Task: estimate the ML-r2SCAN+U result for CrSb(AsO4)2 (P2_1/m).
Answer: log-log slope of magnetic moment versus volume 0.06